Surrogate-model predictions

formula; functional; interface separation energy [J/m^2]
P-6m2 WN(0001) on P63/mmc TiSe(10-10); estimated r2SCAN+rVV10; 3.25